Cs3Ca2HgF9 [#164] by ML-r2SCAN -> hole density-of-states effective mass 23.1 m_e